Machine-learning estimates, not calculations

compound  theory  remark  interfacial work of separation [J m⁻²]
rhombohedral PdCoO2(0001)/rhombohedral GeSb2Te4(0001)  ML-estimated r2SCAN+rVV10  this method failed a lab check: work of separation  2.36